Neural-network predictions for materials that may not exist

Calculations on amorphous Ge23Si35Te42 with ML-r²SCAN with HSE06's shift (remark: a learned potential made the glass; this method failed a lab check) yield a predicted Tauc bandgap Eg of 0.7 eV.
Calculations on amorphous (In2O3)0.351(HfO2)0.5(WO3)0.149 with ML-r²SCAN with HSE06's shift (remark: a learned potential made the glass; this method failed a lab check) yield a predicted Tauc bandgap Eg of 3.7 eV.
With ML-r²SCAN with HSE06's shift, we obtain for amorphous Si87La13 oxynitride with 33% N (remark: a learned potential made the glass; this method failed a lab check) a predicted Tauc bandgap Eg of 5.2 eV.
Calculations on amorphous (Y2O3)0.29(ZrO2)0.516(HfO2)0.194 with ML-r²SCAN with HSE06's shift (remark: a learned potential made the glass; this method failed a lab check) yield a predicted Tauc bandgap Eg of 5.3 eV.
Calculations on amorphous In31Sb34Te35 with ML-r²SCAN with HSE06's shift (remark: a learned potential made the glass; this method failed a lab check) yield a predicted Tauc bandgap Eg of 0.3 eV.
Calculations on amorphous (HfO2)0.479(Al2O3)0.199(La2O3)0.171(SiO2)0.151 with ML-r²SCAN with HSE06's shift (remark: a learned potential made the glass; this method failed a lab check) yield a predicted Tauc bandgap Eg of 5.8 eV.
With ML-r²SCAN with HSE06's shift, we obtain for amorphous (MgO)0.883(P2O5)0.101(Al2O3)0.017 (remark: a learned potential made the glass; this method failed a lab check) a predicted Tauc bandgap Eg of 5.2 eV.
Calculations on amorphous Si0.88Y0.12O0.814N0.751 with ML-r²SCAN with HSE06's shift (remark: a learned potential made the glass; this method failed a lab check) yield a predicted Tauc bandgap Eg of 4.8 eV.
With ML-r²SCAN with HSE06's shift, we obtain for amorphous (HfO2)0.47(Al2O3)0.205(TiO2)0.325 (remark: a learned potential made the glass; this method failed a lab check) a predicted Tauc bandgap Eg of 4.3 eV.
Calculations on amorphous Ge9Te56Se35 with ML-r²SCAN with HSE06's shift (remark: a learned potential made the glass; this method failed a lab check) yield a predicted Tauc bandgap Eg of 0.8 eV.
With ML-r²SCAN with HSE06's shift, we obtain for amorphous (HfO2)0.64(SiO2)0.27(ZrO2)0.09 (remark: a learned potential made the glass; this method failed a lab check) a predicted Tauc bandgap Eg of 5.6 eV.
With ML-r²SCAN with HSE06's shift, we obtain for amorphous As5Te12S83 (remark: a learned potential made the glass; this method failed a lab check) a predicted Tauc bandgap Eg of 1.6 eV.
Calculations on amorphous In33S67 with ML-r²SCAN with HSE06's shift (remark: a learned potential made the glass; this method failed a lab check) yield a predicted Tauc bandgap Eg of 1.9 eV.
Calculations on amorphous Al0.77B0.13Si0.1O0.874N0.45 with ML-r²SCAN with HSE06's shift (remark: a learned potential made the glass; this method failed a lab check) yield a predicted Tauc bandgap Eg of 5.0 eV.
Calculations on amorphous (GeO2)0.59(TiO2)0.24(SiO2)0.17 with ML-r²SCAN with HSE06's shift (remark: a learned potential made the glass; this method failed a lab check) yield a predicted Tauc bandgap Eg of 4.9 eV.
Calculations on amorphous (Nb2O5)0.376(SiO2)0.582(Ta2O5)0.043 with ML-r²SCAN with HSE06's shift (remark: a learned potential made the glass; this method failed a lab check) yield a predicted Tauc bandgap Eg of 4.5 eV.
With ML-r²SCAN with HSE06's shift, we obtain for amorphous Ge37P63 (remark: a learned potential made the glass; this method failed a lab check) a predicted Tauc bandgap Eg of 1.1 eV.
Calculations on amorphous (Al2O3)0.282(HfO2)0.462(TiO2)0.256 with ML-r²SCAN with HSE06's shift (remark: a learned potential made the glass; this method failed a lab check) yield a predicted Tauc bandgap Eg of 4.3 eV.
With ML-r²SCAN with HSE06's shift, we obtain for amorphous (TiO2)0.582(Al2O3)0.262(La2O3)0.156 (remark: a learned potential made the glass; this method failed a lab check) a predicted Tauc bandgap Eg of 4.4 eV.
Calculations on amorphous Ge41Sb27Se32 with ML-r²SCAN with HSE06's shift (remark: a learned potential made the glass; this method failed a lab check) yield a predicted Tauc bandgap Eg of 0.4 eV.
Calculations on amorphous W10Ta4Te50S36 with ML-r²SCAN with HSE06's shift (remark: a learned potential made the glass; this method failed a lab check) yield a predicted Tauc bandgap Eg of 0.8 eV.
With ML-r²SCAN with HSE06's shift, we obtain for amorphous W17Te7Se76 (remark: a learned potential made the glass; this method failed a lab check) a predicted Tauc bandgap Eg of 1.4 eV.
Calculations on amorphous Ga48In14Te38 with ML-r²SCAN with HSE06's shift (remark: a learned potential made the glass; this method failed a lab check) yield a predicted Tauc bandgap Eg of 0.6 eV.
Calculations on amorphous (SiO2)0.667(B2O3)0.129(TiO2)0.164(Al2O3)0.041 with ML-r²SCAN with HSE06's shift (remark: a learned potential made the glass; this method failed a lab check) yield a predicted Tauc bandgap Eg of 4.9 eV.
Calculations on amorphous Si86Sr14 oxynitride with 19% N with ML-r²SCAN with HSE06's shift (remark: a learned potential made the glass; this method failed a lab check) yield a predicted Tauc bandgap Eg of 5.7 eV.
Calculations on amorphous (Al2O3)0.504(ZrO2)0.331(TiO2)0.165 with ML-r²SCAN with HSE06's shift (remark: a learned potential made the glass; this method failed a lab check) yield a predicted Tauc bandgap Eg of 4.4 eV.
With ML-r²SCAN with HSE06's shift, we obtain for amorphous Al0.9Sc0.1O0.435N0.71 (remark: a learned potential made the glass; this method failed a lab check) a predicted Tauc bandgap Eg of 4.1 eV.
Calculations on amorphous Si0.67Mg0.33O0.668N0.668 with ML-r²SCAN with HSE06's shift (remark: a learned potential made the glass; this method failed a lab check) yield a predicted Tauc bandgap Eg of 5.0 eV.
With ML-r²SCAN with HSE06's shift, we obtain for amorphous Ba56La36Te8 oxynitride with 50% N (remark: a learned potential made the glass; this method failed a lab check) a predicted Tauc bandgap Eg of 2.4 eV.
Calculations on amorphous Ge14Te48Sb38 with ML-r²SCAN with HSE06's shift (remark: a learned potential made the glass; this method failed a lab check) yield a predicted Tauc bandgap Eg of 0.5 eV.
With ML-r²SCAN with HSE06's shift, we obtain for amorphous Ti72Mg24Al4 oxide (remark: a learned potential made the glass; this method failed a lab check) a predicted Tauc bandgap Eg of 4.2 eV.
With ML-r²SCAN with HSE06's shift, we obtain for amorphous La0.59Zr0.27Hf0.14O1.58N0.083 (remark: a learned potential made the glass; this method failed a lab check) a predicted Tauc bandgap Eg of 4.2 eV.